ML-r2SCAN with HSE06 band edges gives Pd on I's site in SrPdIO6 [C2] (remark: further charges may be stable) an E(0/+) - E_VBM of 0.7 eV.
ML-r2SCAN meta-GGA predicts that Al3Fe on amorphous ZrO2 (remark: a learned potential made the glass) has a rigid work of separation of 1.9 J m-2.
ML-r2SCAN with HSE06 band edges gives Ti3Pt on a Ge (001) substrate (remark: this method failed a lab check) a Schottky barrier Φ_n of 0.4 eV.
an ML model of the study of adsorption in HSE06 (starting from r2SCAN's structures) gives the Ti2HfSe(1 3 0) surface [Cmcm] a ΔE_ads(OH) at the HSE06 level of -2.4 eV.
ML-r2SCAN+rVV10 predicts that Fm-3m CeO2(111) on Fm-3m Ag(111) (remark: this method failed a lab check) has a work of separation of 1.0 J m-2.
ML-r2SCAN meta-GGA gives the PdTi8(1 0 0) surface [I4/mmm] a work function φ of 3.5 eV.
ML-r2SCAN+rVV10 predicts that amorphous Ga21La36Se43 (remark: a learned potential made the glass) has an energy of formation from the elements of -1.5 eV per atom.
ML-r2SCAN meta-GGA gives the InScO3(10-14) surface [R-3c] an E_vac − E_VBM of 6.6 eV.